Estimates for ideal, clean interfaces

With ML-estimated r²SCAN+rVV10, we obtain for Pm-3m MgPd(100) on F-43m CdSe(100) (remark: this method failed a lab check: work of separation) an interfacial work of separation of 1.75 J/m2.

Calculations on the Ba3SnO (110)/MoN (10-10) interface with ML-estimated r²SCAN+rVV10 yield an interfacial work of separation of 1.02 J/m2.

With ML-estimated r²SCAN+rVV10, we obtain for the Zn (0001)/LaPt2 (100) interface an interfacial work of separation of 2.27 J/m2.

With ML-estimated r²SCAN+rVV10, we obtain for Fm-3m SnF3(110) on R-3m KTbS2(10-14) an interfacial work of separation of 0.49 J/m2.